| Compound | Symmetry | System | Theory | Remark | Result |
|---|---|---|---|---|---|
| hexagonal YGeO3F(10-10) surface | P-62c | from the bulk band edges | ML-DFT (r2SCAN) | - | valence band maximum below the vacuum level 7.57 eV |
| tungsten | - | dilute Sn impurity | ML-DFT (r2SCAN) | - | enthalpy of solution from the pure element 1.84 eV |
| triclinic FrAsSiS5 | P-1 | - | ML-r²SCAN+rVV10 | - | valence-band hole effective mass 3.4 mₑ |
| LaTaO4 | Cmc21 | (010) surface | ML-DFT (r2SCAN) | - | valence band maximum below the vacuum level 6.54 eV |
| orthorhombic AgSiON(100) surface | Pmc21 | - | ML-DFT (r2SCAN) | - | valence band maximum below the vacuum level 5.46 eV |
| TcBr2 | C2/m | - | ML-DFT (r2SCAN) | - | electronic dielectric permittivity εel (r2SCAN meta-GGA) 5.95 |
| hexagonal Nb4AuSnC2 | P-6m2 | - | ML-DFT (r2SCAN) | - | ρ(300 K) 31.6 μΩ cm |
| orthorhombic CuZnGeO4(111) surface | Cmcm | from the bulk band edges | ML-hybrid DFT (HSE06) | - | valence band maximum below the vacuum level 7.40 eV |
| rhombohedral Y7Sc24PtO48 | R-3 | - | ML-hybrid DFT (HSE06) | - | predicted energy gap 2.46 eV |
| amorphous Co94Si6 oxide | - | - | ML-r²SCAN with HSE06's shift | a learned potential made the glass; this method failed a lab check | predicted Tauc bandgap Eg 3.66 eV |
| P63/mmc Cr2AlC(0001) on F-43m GaAs(100) | - | - | ML-r²SCAN+rVV10 | this method failed a lab check | W_sep 3.36 J m-2 |
| monoclinic Mg3Hg2Se5 | P21/m | neutral magnesium-site vacancy, Mg-rich | ML-DFT (r2SCAN) | - | defect formation enthalpy ΔHf 4.36 eV |
| rhombohedral Sr3P2O8(0001) deposited on tetragonal copper cadmium germanium selenide (001) | - | - | ML-r²SCAN+rVV10 | this method failed a lab check | W_sep 0.52 J m-2 |
| rhombohedral KRb2Hg3Sb3 | R3m | - | ML-DFT (r2SCAN) | - | plasma energy 0.66 eV |
| Li6HfN4 | P42/nmc | - | ML-hybrid DFT (HSE06) | - | predicted energy gap 3.01 eV |
| tetragonal Hf2Pd3Au | P4mm | - | ML-DFT (r2SCAN) | - | predicted energy gap 0.00 eV |